Estimated by a model fitted to DFT

| formula | space group | system | theory | remark | ε(4-/5-) − E_v [eV] |
|---|---|---|---|---|---|
| HfO2 | Pca21 | Re on Hf's site next to Y on Hf's site | estimated HSE | shallow levels aren't counted | 5.62 |